Rough figures, taken from calculations and perturbed at random

Within approximate HSE06, an extra O atom between lattice sites and Cl occupying one O site side by side in monoclinic ZrO2 is found to have a binding energy (positive if they attract) (Cl_O(0) + O_i(-2) → Cl_O–O_i(-2)) of 0.86 eV.

Within approximate HSE06, a complex of Au replacing a Si atom and a vacancy on the Si site in diamond cubic Si is found to have a charge-neutral pair binding energy of 3.49 eV.

One Sc atom in place of a host Hf atom paired with the Sc-on-Hf substitution at nearest-neighbour distance in HfZrO4 (Pc) (an ordered alloy) was studied in approximate HSE06, where its binding energy of the -2 complex equals 0.11 eV.

Within approximate HSE06, Si on Ga's site next to a vacancy of N in wurtzite GaN (P63mc) is found to have a binding energy for all-neutral constituents of -0.27 eV.